# Surrogate-model predictions for real and hypothetical materials (not calculations)

## P-3m1 SrMg2N2(0001) on P63/m Si3N4(0001)
ML-r2SCAN+rVV10 results
remark: this method failed a lab check
work of separation: 3.2 J m⁻²